Surrogate-model predictions for known or invented materials:

[ML-HSE06] tin(IV) sulfide in P6_3mc, cobalt-on-tin substitution (Co_Sn) (remark: further charges may be stable): (0/1+) thermodynamic transition level above the valence band edge = 0.42 eV
[ML-GGA-PBEsol] Th5AsSe4 (0 1 1) in Immm: work function = 3.02 eV
[ML-HSE06] Sr3ZrTi2O9 in P-3m1: estimated band-gap energy = 3.77 eV
[ML-r²SCAN] Ti2Si (1 0 1) in I4/mcm: work function = 3.58 eV
[ML-r²SCAN+rVV10] AgMgInSe3 in P-4: formation energy from the elements = -0.80 eV atom⁻¹
[ML-r²SCAN with HSE06 band edges] GaAl3N4 in Pmn2_1, silicon-on-aluminum substitution (Si_Al), in the growth that favours it most (remark: further charges may be stable): defect formation energy at mid-gap = -0.20 eV
[ML-r²SCAN+rVV10] Hg3ZnTe4 in Pmn21: incompressibility = 44.3 GPa
[ML-r²SCAN] Ti6ZnSe2 in P-62m: incompressibility = 131 GPa
[ML-r²SCAN] a-Al2O3/largely disordered LuNi interface, with 7 interfacial O atoms per nm² (remark: a learned potential made the glass): work of adhesion W_ad for rigid separation = 3.48 J m-2
[ML-r²SCAN+D4] HgSe2S4 in C2: shear modulus G = 8.8 GPa
[ML-r²SCAN+U] BaCr2GeO6 in R3: hole effective mass m_p* = 7.8 m_e
[ML-r²SCAN] La4CuSn8 in Pmm2, neutral copper vacancy (V_Cu), Cu-rich: formation energy E_f = 0.69 eV
[ML-r²SCAN] Y2CuSn2 (1 0 0) in C2/m: r²SCAN ΔE_ads(H) = -0.34 eV
[ML-r²SCAN] a-ZrO2/Nb3Tl interface, with 7 interfacial O atoms per nm² (remark: a learned potential made the glass; this method failed a lab check): effective work function (EWF) = 4.21 eV
[ML-r²SCAN] Sc3Au2Al7 in R-3m: unscreened plasma frequency = 3.69 eV
[ML-r²SCAN+rVV10] interface between Nb(110) and tungsten carbide-type MoC(10−11) (remark: this method failed a lab check): work of separation = 4.45 J m-2